Surrogate-model predictions

4H-SiC, substitutional Ag impurity at the Si site next to the H interstitial; ML-HSE06; binding energy (positive if they attract) (Fermi level at mid-gap) 2.28 eV
monoclinic HfO₂ in P2₁/c, #14, substitutional As impurity at the Hf site next to a substitutional P impurity at the O site; ML-estimated HSE06; binding energy (positive if they attract) (between neutral defects) 3.4 eV
hexagonal BN, substitutional Cu impurity at the B site next to a substitutional Nb impurity at the B site; surrogate HSE06; binding energy (positive if they attract) (Cu_B(-1) + Nb_B(+2) → Cu_B–Nb_B(+1)) 2.53 eV
α-Al2O3 in R-3c, Be on Al's site next to interstitial Cr; estimated HSE06; binding energy (positive if they attract) (Be_Al(-1) + Cr_i(0) → Be_Al–Cr_i(-1)) 0.59 eV
Si-I, Mn interstitial next to the Mn interstitial; estimated HSE06; binding energy (positive if they attract) (Mn_i(+1) + Mn_i(+1) → Mn_i–Mn_i(+2)) 0.77 eV
α-quartz SiO₂ in P3₂21, #154, substitutional Ba impurity at the Si site next to a substitutional Br impurity at the O site; ML-HSE06; binding energy (positive if they attract) (between neutral defects) 6.44 eV
wurtzite GaN, substitutional Re impurity at the Ga site next to the Cl interstitial; estimated HSE06; binding energy (positive if they attract) (Re_Ga(+1) + Cl_i(0) → Re_Ga–Cl_i(+1)) 1.2 eV
rutile SnO₂, substitutional Ca impurity at the Sn site next to a substitutional Sb impurity at the Sn site; ML-estimated HSE06; binding energy (positive if they attract) (Ca_Sn(0) + Sb_Sn(+1) → Ca_Sn–Sb_Sn(+1)) 0.34 eV
m-ZrO₂, substitutional S impurity at the O site next to the Cl interstitial; ML-estimated HSE06; binding energy (positive if they attract) (Fermi level at the conduction band's bottom) 0.45 eV
wurtzite AlN in P6₃mc, #186, substitutional Fe impurity at the Al site next to the Cl interstitial; ML-HSE06; binding energy (positive if they attract) (Fe_Al(0) + Cl_i(-1) → Fe_Al–Cl_i(-1)) 0.95 eV
cubic In₂O₃, substitutional Mo impurity at the In site next to the N interstitial; estimated HSE06; binding energy (positive if they attract) (between neutral defects) 1.88 eV
β-Ga2O3 in C2/m, interstitial C next to interstitial N; ML-predicted HSE06; binding energy (positive if they attract) (C_i(+1) + N_i(-1) → C_i–N_i(0)) 1.82 eV
zinc-blende GaP in F-43m, Na on Ga's site next to interstitial F; ML-HSE06; binding energy (positive if they attract) (Fermi level at the conduction band's bottom) -0.2 eV
α-SnO in P4/nmm, #129, substitutional B impurity at the Sn site next to a substitutional F impurity at the O site; ML-HSE06; binding energy (positive if they attract) (between neutral defects) 0.75 eV
Si2N2O in Cmc21, Al on Si's site next to Ge on Si's site; ML-predicted HSE06; binding energy (positive if they attract) (Al_Si(-1) + Ge_Si(-2) → Al_Si–Ge_Si(-3)) -1.05 eV